Properties predicted by machine learning

PtTe/1L MoSSe (S side down) junction | ML-r2SCAN+rVV10 | unrelaxed work of separation W_sep 0.34 J/m²
Zr(0001)/1L InSe junction | ML-r2SCAN+rVV10 | unrelaxed work of separation W_sep 4.92 J/m²
Rh(100)/1L WS2 junction | ML-r2SCAN+rVV10 | unrelaxed work of separation W_sep 1.66 J/m²
monolayer α-In2Se3 (tetrahedral In down) on Co(10-10) | ML-r2SCAN+rVV10 | unrelaxed work of separation W_sep 3.02 J/m²
Rh(111)/1L HfS2 junction | ML-r2SCAN+rVV10 | unrelaxed work of separation W_sep 1.64 J/m²
Mg(0001)/1L ZrSe3 junction | ML-r2SCAN+rVV10 | unrelaxed work of separation W_sep 1.63 J/m²
monolayer BiOI on Pt(111) | ML-r2SCAN+rVV10 | unrelaxed work of separation W_sep 0.61 J/m²
Pb(100)/1L ZrS3 junction | ML-r2SCAN+rVV10 | unrelaxed work of separation W_sep 0.36 J/m²
Ta2Se/1L BiOBr junction | ML-r2SCAN+rVV10 | unrelaxed work of separation W_sep 0.27 J/m²
IrTe2/1L HfS2 junction | ML-r2SCAN+rVV10 | unrelaxed work of separation W_sep 0.26 J/m²
monolayer SnSe on Al(111) | ML-r2SCAN+rVV10 | unrelaxed work of separation W_sep 0.61 J/m²
monolayer InSe on TaN(110) | ML-r2SCAN+rVV10 | unrelaxed work of separation W_sep 4.00 J/m²
monolayer TiS3 on NiSi2(110) | ML-r2SCAN+rVV10 | unrelaxed work of separation W_sep 0.56 J/m²
Sb(0001)/1L WSSe (Se side down) junction | ML-r2SCAN+rVV10 | unrelaxed work of separation W_sep 0.25 J/m²
TiSe2/1L GeSe junction | ML-r2SCAN+rVV10 | unrelaxed work of separation W_sep 0.34 J/m²
monolayer PtS2 on 1T-TaS2 | ML-r2SCAN+rVV10 | unrelaxed work of separation W_sep 0.28 J/m²